- NbRh3 on top of SiGe(001): ML-r2SCAN with HSE06 band edges (remark: this method failed a lab check) φBn 0.73 eV